formula; symmetry; theory; absorptive part of the interband relative permittivity at 0.75 eV
tetragonal La4In; I4/mmm; ML-DFT (r2SCAN); 53